# Estimates from a network trained on simulations (not first-principles results)

* RaCeMn2O5 [P4/mmm, no. 123]: ML-r²SCAN+U estimated energy gap 0.3 eV
* Ca6Sc3Ga2Sn5 [Cmmm, no. 65]: ML-r²SCAN elastic shear modulus 31 GPa